## ZnTi(PO4)2 (P21/c)
ML-r2SCAN+U and HSE06 results
optical dielectric constant: 3.32